Machine-learning estimates, not calculations

S on Si's site next to interstitial C in zinc-blende SiGe (F-43m) (an ordered alloy) was studied in surrogate HSE06 hybrid DFT, where its binding energy (positive if they attract) (S_Si(0) + C_i(0) → S_Si–C_i(0)) equals 1.94 eV.

Within estimated HSE06 hybrid DFT, Y on Si's site next to a vacancy of Si in Si2N2O (Cmc21) is found to have a binding energy (positive if they attract) (Fermi level at mid-gap) of 0.63 eV.

Within ML-predicted HSE06 hybrid DFT, the sodium-carbon pair (Na_i–C_O) in zinc(II) oxide is found to have a binding energy (positive if they attract) (between neutral defects) of 1.27 eV.

The rhenium-indium pair (Re_Ga–In_Ga) in gallium(III) nitride was studied in ML-HSE06 hybrid DFT, where its binding energy (positive if they attract) (Fermi level at the conduction band's bottom) equals 0.04 eV.

The arsenic-silver pair (As_Si–Ag_Si) in silicon was studied in surrogate HSE06 hybrid DFT, where its binding energy (positive if they attract) (between neutral defects) equals 1.42 eV.

Within ML-HSE06 hybrid DFT, the nickel-iron pair (Ni_i–Fe_i) in gallium(III) arsenide is found to have a binding energy (positive if they attract) (Fermi level at the valence band's top) of -0.08 eV.

Within ML-estimated HSE06 hybrid DFT, Na on Hf's site next to interstitial Be in HfO2 (Pca21) is found to have a binding energy (positive if they attract) (Na_Hf(-1) + Be_i(+2) → Na_Hf–Be_i(+1)) of 1.06 eV.

Within surrogate HSE06 hybrid DFT, the iron-aluminum pair (Fe_Ga–Al_Ga) in monoclinic gallium(III) oxide is found to have a binding energy (positive if they attract) (Al_Ga(0) + Fe_Ga(-1) → Al_Ga–Fe_Ga(-1)) of 0.01 eV.